# Values estimated by a neural network for materials that may not exist

Calculations on amorphous Al71Si22Hf7 oxynitride with 69% N with ML-r2SCAN with HSE06's shift (remark: a learned potential made the glass; this method failed a lab check) yield a predicted band gap energy by the Tauc method of 4.16 eV.
With ML-r2SCAN with HSE06's shift, we obtain for glassy Ag–Te–Se (64 at.% Ag, 24 at.% Te and 12 at.% Se) (remark: a learned potential made the glass; this method failed a lab check) a predicted band gap energy by the Tauc method of 1.09 eV.